crystal	method	remark	result
Ca0.5Pb0.5Zr0.5Ge0.5O3/LaGaO3 interface on SrTiO3(001)	an ML model of a dielectric-dependent hybrid + spin-orbit coupling	this method failed a lab check	conduction band step from Ca0.5Pb0.5Zr0.5Ge0.5O3 to LaGaO3 0.13 eV
La0.5Y0.5Al0.5Sc0.5O3/Ca0.5Pb0.5SnO3 on SrHfO3(001)	an ML model of a dielectric-dependent hybrid + spin-orbit coupling	this method failed a lab check	conduction band step from La0.5Y0.5Al0.5Sc0.5O3 to Ca0.5Pb0.5SnO3 -2.46 eV
β-Al1.25Ga0.75O3/β-Al0.25In0.5Ga1.25O3 interface on β-Ga2O3(−201)	an ML model of a dielectric-dependent hybrid + spin-orbit coupling	this method failed a lab check	conduction band step from β-Al1.25Ga0.75O3 to β-Al0.25In0.5Ga1.25O3 -1.10 eV
SrSn0.25Ti0.75O3/PbHfO3 interface on BaTi0.25Ge0.75O3(001)	an ML model of a dielectric-dependent hybrid + spin-orbit coupling	this method failed a lab check	conduction band step from SrSn0.25Ti0.75O3 to PbHfO3 0.19 eV